Within ML-r²SCAN, tetragonal MgFeSc<sub>6</sub> (P4/mmm) is found to have a shear wave velocity of 3.00 km s⁻¹.

Within ML-r²SCAN, monoclinic LiCrTeS (C2) is found to have a m<sub>h</sub>* (∥ c) of 1.49 m_e.

Within ML-r²SCAN, tetragonal Ru<sub>3</sub>NiAl<sub>4</sub> (P4/mmm) is found to have a Debye temperature (Θ<sub>D</sub>) of 559 K.

Within ML-r²SCAN, GdSc2Al4 (I4/mmm) is found to have an elastic modulus c<sub>66</sub> of 82.5 GPa.

orthorhombic MoCa<sub>2</sub>NbO<sub>8</sub> (Cmmm) was studied in ML-r2SCAN+U, where its elastic modulus c<sub>44</sub> equals 43.1 GPa.

monoclinic Y<sub>2</sub>NiO<sub>4</sub> (C2/m) was studied in ML-HSE, where its refractive index (RI) equals 2.01.

Within ML-r2SCAN+rVV10 and r2SCAN, orthorhombic BaB<sub>2</sub>Te<sub>4</sub> (Cccm) is found to have a h⁺ polaron binding energy of 15.2 meV.

tetragonal Cr<sub>2</sub>ZrO<sub>6</sub> (P4mm) was studied in ML-r²SCAN, where its MFA critical temperature T<sub>c</sub> equals 417 K.

Within ML-r2SCAN+rVV10, monoclinic Sr<sub>5</sub>P<sub>2</sub>N<sub>2</sub> (C2/m) is found to have an elastic modulus c<sub>66</sub> of 29.8 GPa.

H27C25N5Cl4O4 (Pm) was studied in ML-r²SCAN, where its r²SCAN energy gap without spin-orbit interaction equals 2.26 eV.

Within ML-r²SCAN, rhombohedral NiHf<sub>2</sub>ZrIr<sub>4</sub> (R-3m) is found to have a cohesive energy E<sub>c</sub> of 7.25 eV per atom.

Within ML-r²SCAN, tetragonal In<sub>5</sub>NiGa<sub>4</sub> (P4/mmm) is found to have a smallest eigenvalue of the unscreened plasma frequency tensor of 7.05 eV.

Within ML-r²SCAN, tetragonal Mg<sub>3</sub>Ni<sub>2</sub>Cu (P4/mmm) is found to have a reflectivity (550 nm) of 58.0 %.

monoclinic Hf<sub>6</sub>P<sub>2</sub>O (C2/m) was studied in ML-r²SCAN, where its imaginary part of the dielectric constant due to interband transitions at 0.5 eV equals 48.

Within ML-r²SCAN, triclinic InGa<sub>2</sub>SnP<sub>2</sub> (P-1) is found to have an ω<sub>LO</sub>,max of 366 1/cm.

tetragonal VMo<sub>4</sub>Cr (P4/mmm) was studied in ML-r²SCAN, where its imaginary part of the dielectric constant due to interband transitions at 0.5 eV equals 48.

HoCo2B2 (C2/c) was studied in ML-r²SCAN, where its inverse volume compressibility equals 180 GPa.

Within ML-r2SCAN+U, orthorhombic Ca<sub>3</sub>YNi<sub>2</sub>O<sub>8</sub> (Amm2) is found to have an inverse volume compressibility of 150 GPa.

triclinic Hf<sub>8</sub>H<sub>6</sub>BrN (P-1) was studied in ML-r2SCAN+rVV10, where its mass density equals 11.8 g cm⁻³.

Within ML-r²SCAN, tetragonal Mg<sub>3</sub>Y<sub>4</sub> (I4/mmm) is found to have a transverse contraction ratio of 0.246.

Within ML-r2SCAN+rVV10, tetragonal Ga<sub>2</sub>Sn<sub>2</sub>Rh (P4/mbm) is found to have an imaginary dielectric function ε<sub>2</sub>(633 nm) of 30.8.

Y6TaP2Se3 (C2/m) was studied in ML-r2SCAN+rVV10, where its total DOS at the Fermi energy calculated with SOC equals 0.373 per eV per atom.

amorphous Ge28As46Sb6Se20 was studied in ML-r2SCAN+rVV10 (remark: a learned potential made the glass), where its mean coordination equals 3.1.

rhombohedral LiLa<sub>2</sub>AlO<sub>6</sub> (R-3) (at a temperature of 300 K) was studied in ML-r2SCAN+U, where its κ<sub>L</sub> equals 2.82 W/mK.

cubic Ag<sub>2</sub>Ir<sub>2</sub>O<sub>7</sub> (Fd-3m) was studied in ML-r²SCAN, where its absolute spin polarisation at the Fermi level equals 12.8 %.

Within ML-r²SCAN, monoclinic K<sub>3</sub>AlAs<sub>2</sub> (P2<sub>1</sub>/c) is found to have a hole DOS mass m<sub>dh</sub> of 5.0 m_e.

Within ML-r2SCAN with HSE06 band edges, Co on Ga's site in Sr2GaGeN (P21/m) (in the growth that favours it most) (remark: further charges may be stable) is found to have a formation energy at the VBM for charge state +2 of 2.25 eV.

Ag5AlH8 (I-4) was studied in ML-r²SCAN, where its predicted hydrostatic deformation potential of the lowest direct gap (dE/d ln V) equals -0.13 eV.

Within ML-r2SCAN shifted to the HSE06 gap, GdBi3V4O16 (Cmm2) is found to have a refractive index extrapolated to infinite wavelength of 2.23.

Within ML-r²SCAN, monoclinic TaPd<sub>2</sub>Cu<sub>2</sub> (C2/m) is found to have a CIE 1976 lightness of 78.2.

A Cl dopant on an O site in tetragonal KCuO (I4/mmm) (under the most favorable growth conditions for the defect) was studied in ML-r2SCAN with HSE06 band edges (remark: further charges may be stable), where its formation energy at the VBM for charge state 0 equals 3.17 eV.

Within ML-r²SCAN, tetragonal Y<sub>3</sub>Ga<sub>2</sub> (I4/mcm) is found to have a real part of the dielectric function at 633 nm of -5.0.